Surrogate-model predictions

Task: estimate the estimated HSE06 result for substitutional Sb complexed with a Cr interstitial defect (Sb_Ge–Cr_i) in germanium.
Answer: binding energy (positive if they attract) (Sb_Ge(+1) + Cr_i(+1) → Sb_Ge–Cr_i(+2)) -0.18 eV

Task: estimate the surrogate HSE06 result for a Si-on-N antisite complexed with a Fe interstitial defect (Si_N–Fe_i) in beta-silicon nitride (space group P6_3/m) (remark: shallow levels aren't counted).
Answer: transition level below conduction band (0/-1) 1.67 eV

Q: What does estimated HSE06 give for W on Sn's site next to a vacancy of O in rutile SnO2 (space group P42/mnm)?
A: The binding energy (positive if they attract) (W_Sn(+2) + v_O(+2) → W_Sn–v_O(+4)) is -1.36 eV.

Task: estimate the ML-predicted HSE06 result for substitutional As on the Ga site complexed with substitutional Zn on the Ga site (AsGa–ZnGa) in β-gallium(III) oxide (space group C2/m) (remark: shallow levels aren't counted).
Answer: transition level above valence band (+1/-1) 3.35 eV

Task: estimate the ML-predicted HSE06 result for substitutional Ag on the C site complexed with substitutional P on the C site (AgC–PC) in 4H-silicon carbide.
Answer: binding energy (positive if they attract) (Ag_C(-2) + P_C(+1) → Ag_C–P_C(-1)) 0.8 eV

Task: estimate the ML-predicted r2SCAN result for B diffusing interstitially in monoclinic hafnia (+1 charge state).
Answer: migration barrier 1.24 eV

Task: estimate the ML-estimated r2SCAN result for Pd diffusing interstitially in zinc(II) oxide (+2 charge state).
Answer: migration barrier 0.91 eV

Q: What does ML-predicted r2SCAN give for O diffusing interstitially in indium(III) phosphide (-2 charge state)?
A: The migration barrier is 1.86 eV.

Task: estimate the ML-HSE06 result for a monovacancy complexed with a C interstitial defect (Va_Si–C_i) in silicon.
Answer: binding energy (positive if they attract) (v_Si(-1) + C_i(0) → v_Si–C_i(-1)) 3 eV

Task: estimate the surrogate HSE06 result for substitutional Na on the Al site complexed with substitutional Si on the N site (NaAl–SiN) in aluminum nitride (remark: shallow levels aren't counted).
Answer: transition level above valence band (-2/-3) 4.13 eV

Q: What does estimated HSE06 give for substitutional Hf on the Ga site complexed with substitutional In on the Ga site (HfGa–InGa) in gallium(III) nitride?
A: The binding energy (positive if they attract) (between neutral defects) is 0.02 eV.

Task: estimate the surrogate HSE06 result for substitutional C on the As site complexed with substitutional Mg on the Ga site (CAs–MgGa) in gallium(III) arsenide.
Answer: binding energy (positive if they attract) (Fermi level at the conduction band's bottom) -0.15 eV